Machine-learning estimates, not calculations

compound	theory	remark	interfacial work of separation [J m⁻²]
Ni3C(10-14) [R-3c]/Ti(10-11) [P6_3/mmc] stack	ML-estimated r2SCAN+rVV10	-	5.6
NdHg(100) [Pm-3m]/BaCu2O2(001) [I4_1/amd] stack	ML-estimated r2SCAN+rVV10	this method failed a lab check: work of separation	2.76
BaTiO3(11-20) [R3m]/HfGeTe4(010) [Cmc2_1] stack	ML-estimated r2SCAN+rVV10	-	0.39
VP(10-10) [P6_3/mmc]/Cu2CdSiTe4(001) [I-42m] stack	ML-estimated r2SCAN+rVV10	this method failed a lab check: work of separation	0.75
WSi2(001) [I4/mmm]/TiRu(100) [Pm-3m] stack	ML-estimated r2SCAN+rVV10	-	6.15
Pm-3m ScPt3(111) on P63/mmc LiO(10-12)	ML-estimated r2SCAN+rVV10	this method failed a lab check: work of separation	2.29
P6/mmm SrPd5(0001) on F-43m BeS(110)	ML-estimated r2SCAN+rVV10	this method failed a lab check: work of separation	1.42
Sn(110) [I4_1/amd]/KHoS2(10-14) [R-3m] stack	ML-estimated r2SCAN+rVV10	this method failed a lab check: work of separation	0.57
TiIr3(111) [Pm-3m]/TiAl(110) [P4/mmm] stack	ML-estimated r2SCAN+rVV10	-	4.78
HoTl(100) [Pm-3m]/ScS(100) [Fm-3m] stack	ML-estimated r2SCAN+rVV10	-	1.86
Ti(0001) [P6_3/mmc]/SmRh(100) [Pm-3m] stack	ML-estimated r2SCAN+rVV10	-	4.93
ScF3(100) [Pm-3m]/Bi2OS2(001) [P4/nmm] stack	ML-estimated r2SCAN+rVV10	-	0.48
Cu2SiS3(010) [Cc]/TiO2(101) [I4_1/amd] stack	ML-estimated r2SCAN+rVV10	-	1.29
RuAl(110)/LiCl(110) (rock salt structure) stack	ML-estimated r2SCAN+rVV10	this method failed a lab check: a work of adhesion's change between two substrates	0.62
Nb(100) [Im-3m]/LaRh2(110) [Fd-3m] stack	ML-estimated r2SCAN+rVV10	-	4.21
P-3m1 SnS2(0001) on P-3m1 MgCl2(0001)	ML-estimated r2SCAN+rVV10	-	0.22
R-3m MoB2(10-14) on I41md NbAs(001)	ML-estimated r2SCAN+rVV10	-	3.96
Fm-3m AgBr(111) on P63/mmc GaS(0001)	ML-estimated r2SCAN+rVV10	-	0.26
I4mm BaSrTi2O6(110) [perovskite (100)] on Fm-3m Ba2MgWO6(100)	ML-estimated r2SCAN+rVV10	-	2.94
YSi2(10-10) [P6/mmm]/Cr5B3(001) [I4/mcm] stack	ML-estimated r2SCAN+rVV10	-	4.29
TiN(100) [Fm-3m]/CaZnF4(112) [I4_1/a] stack	ML-estimated r2SCAN+rVV10	this method failed a lab check: work of separation	1.14
Pm-3m Cu3Au(100) on Pm-3m ScPd3(100)	ML-estimated r2SCAN+rVV10	-	3.31
Ga2Te5(100) [I4/m]/LaNbO4(22-1) [C2/c] stack	ML-estimated r2SCAN+rVV10	-	0.53
Mo2N(101) [I4_1/amd]/InGaSb2(100) [P-4m2] [zincblende (110)] stack	ML-estimated r2SCAN+rVV10	this method failed a lab check: work of separation	2.96
TiSb2(112) [I4/mcm]/HoRh(100) [Pm-3m] stack	ML-estimated r2SCAN+rVV10	-	3.22
Ti3AlC(100) [Pm-3m]/Na(111) [Im-3m] stack	ML-estimated r2SCAN+rVV10	-	0.95
FeCo(110) [Pm-3m]/Hf5Si3(10-10) [P6_3/mcm] stack	ML-estimated r2SCAN+rVV10	-	4.67
Be(0001) [P6_3/mmc]/ZnCr2O4(110) [Fd-3m] stack	ML-estimated r2SCAN+rVV10	this method failed a lab check: work of separation	1.98
Pnma TiSi(110) on P4/nmm InBi(102)	ML-estimated r2SCAN+rVV10	-	1.28
MoSi2(101) [I4/mmm]/BaMg2Sb2(0001) [P-3m1] stack	ML-estimated r2SCAN+rVV10	this method failed a lab check: work of separation	1.45
FeCo(110) [Pm-3m]/TbAs(100) [Fm-3m] stack	ML-estimated r2SCAN+rVV10	-	2.44
MgB2(10-11) [P6/mmm]/GaSb(111)A [F-43m] stack	ML-estimated r2SCAN+rVV10	this method failed a lab check: work of separation	1.3